Machine-learning estimates, not calculations

1. TaN (11-20) [P-6m2] deposited on Cr3C (001): ML-r²SCAN+rVV10 W_sep 5.23 J/m^2
2. I41md NbP(001) on Cmc21 Si2N2O(110): ML-r²SCAN+rVV10 (remark: this method failed a lab check: work of separation) W_sep 2.68 J/m^2
3. Ca (001)/Mo-terminated Mo2B (001): ML-r²SCAN+rVV10 (remark: this method has passed no lab check, and failed one on pairs that react) W_sep 2.29 J/m^2
4. Nb2B3 (111) deposited on MgPd (111): ML-r²SCAN+rVV10 W_sep 2.89 J/m^2
5. Fm-3m Ir(110) on Im-3m Na(100): ML-r²SCAN+rVV10 W_sep 2.13 J/m^2
6. ScCl3 (0001) deposited on Si (111): ML-r²SCAN+rVV10 W_sep 0.3 J/m^2
7. Pt2Ge3 (100) deposited on ZnV2O6 (001): ML-r²SCAN+rVV10 (remark: this method failed a lab check: work of separation) W_sep 0.72 J/m^2
8. ZrRu (111) deposited on ZrTe5 (010): ML-r²SCAN+rVV10 W_sep 2.51 J/m^2
9. Fm-3m TaN(100) on P6/mmm BaAg5(0001): ML-r²SCAN+rVV10 W_sep 1.46 J/m^2
10. CrO2 (110) deposited on Mo2GaC (10-12): ML-r²SCAN+rVV10 W_sep 2.42 J/m^2
11. YZn (100) deposited on PtS (001): ML-r²SCAN+rVV10 (remark: this method failed a lab check: work of separation) W_sep 3.84 J/m^2
12. Rh(001) on ZrO2(111) (baddeleyite structure): ML-r²SCAN+rVV10 (remark: this method failed a lab check: a work of adhesion's change between two substrates) W_sep 1.62 J/m^2
13. Ir2Si (100) deposited on BeS (110): ML-r²SCAN+rVV10 (remark: this method failed a lab check: work of separation) W_sep 1.35 J/m^2
14. HoAs (100) deposited on MoSi2 (001): ML-r²SCAN+rVV10 W_sep 1.61 J/m^2
15. RuB2 (001) deposited on Ru2B3 (10-12): ML-r²SCAN+rVV10 W_sep 4.91 J/m^2
16. BeSe (110) deposited on KNO3 (11-20): ML-r²SCAN+rVV10 W_sep 0.49 J/m^2
17. Pt2Si3 (0001) deposited on Ni3Sn4 (20-1): ML-r²SCAN+rVV10 W_sep 2.37 J/m^2
18. LaSn3 (100) deposited on CoAl (110): ML-r²SCAN+rVV10 W_sep 2.39 J/m^2
19. ZrSi2 (010) deposited on Cu3Au (111): ML-r²SCAN+rVV10 W_sep 3.02 J/m^2
20. Fm-3m Rh(111) on P41212 SiO2(101): ML-r²SCAN+rVV10 (remark: this method failed a lab check: work of separation) W_sep 2.09 J/m^2
21. hexagonal NbN (10-11) deposited on cubic La (100): ML-r²SCAN+rVV10 W_sep 2.92 J/m^2
22. hexagonal La (0001) deposited on ErMg (110): ML-r²SCAN+rVV10 W_sep 1.86 J/m^2
23. Pb (100) deposited on Nb2GaC (0001): ML-r²SCAN+rVV10 W_sep 2.56 J/m^2
24. MoSi2 (110) deposited on V2GaC (0001): ML-r²SCAN+rVV10 W_sep 5.2 J/m^2